A fitted model's guesses for materials that may not exist:

| compound | symmetry | functional | frequency of the most intense IR-active phonon [cm⁻¹] |
|---|---|---|---|
| K3Cu(SiN)4 | R3c | ML-r2SCAN | 893 |